Approximate values: calculated results with some random noise added.

In approximate hybrid DFT (HSE06), the metastable triple donor level (+3/+2) below E_c associated with C on N's site next to Si on N's site in β-Si3N4 (P63/m) (remark: the host may rearrange around C_N–Si_N(+2)) is about 5.5 eV.
Density functional theory with approximate r²SCAN+rVV10 puts the work of separation W_sep for the VRh₃(110)/SiGe(110) interface (remark: this method failed a lab check: work of separation) at about 4.80 J/m^2.
The approximate DFT (r2SCAN) prediction for the metastable acceptor level (0/-1) above E_v of C on O's site next to Zn on Al's site in alpha-Al2O3 (R-3c) is 2.67 eV.
Our approximate HSE06 + spin-orbit coupling estimate of the barrier height for electrons going from Zn₀.₅₆₂₅Cd₀.₄₃₇₅S to GaP₀.₅₆₂₅Sb₀.₄₃₇₅ for Zn0.5625Cd0.4375S/GaP0.5625Sb0.4375 on GaAs(110) (remark: this method failed a lab check: barrier for electrons) is about 0.53 eV.
In the case of the KAs(010)/InP(110) interface, the barrier height for electrons going from InP to KAs from approximate r²SCAN+rVV10 with HSE06 band edges is about 0.95 eV.
The entry for gallium replacing silicon at site 1 (surrounded by 2 Ge and 2 Si) in atomic layer 4 of sample 3 of an amorphous Ti₀.₃₃(Si,Ge)0.67 contact on Si₀.₅Ge₀.₅ records the approximate r²SCAN (VASP, unrelaxed) segregation energy E_seg from the bulk as 0.43 eV.
In this work, the complex binding energy for neutral defects (positive if bound) for Zr on In's site next to a vacancy of O in bixbyite In2O3 (Ia-3) at the approximate hybrid DFT (HSE06) level is about 0.2 eV.
The complex binding energy for neutral defects (positive if bound) that approximate hybrid DFT (HSE06) assigns to Cl on O's site next to Ti on Ga's site in beta-Ga2O3 (C2/m) is -0.03 eV.
For reference, the approximate HSE06 + spin-orbit coupling change in electron Schottky barrier height for Sn substituting for Si in plane 4 (site 1, 4 Si neighbors) at the a-Hf₀.₅₀Si₀.₅₀/Si interface, sample 4 is -0.02 eV.
Method: approximate DFT (r2SCAN); property: energy of the highest saddle point for an impurity jump; structure: diffusion of the Na_Zn-V_Zn complex in zinc-blende ZnS (charge state -3) (remark: The guest and the vacancy have formal charges of one sign, so they may repel, and be kept together only by the definition; In r2SCAN a form with the empty site further from the guest, or the host further rearranged, lies up to 0.3 eV below the lowest compact form; The r2SCAN search in 216 sites also met a path whose top is at only about 0.9 eV); value: 0.02 eV.
For reference, the approximate hybrid DFT (HSE06) transition level (-1/-3) below E_c for an O self-interstitial paired with a Hf substitutional on La in hexagonal lanthanum sesquioxide (#164) (remark: the host may rearrange around Hf_La–O_i(-3)) is about 0.8 eV.
The metastable donor level (+1/0) above E_v obtained with approximate PBE0 for a Si substitutional on Hf paired with a C substitutional on O in polar orthorhombic hafnium(IV) oxide (#29) is 3.2 eV.
What does approximate DFT (r2SCAN) give for the rigid work of separation of TiW on amorphous ZrO2 (remark: a learned potential made the glass)? 3.96 J/m^2.
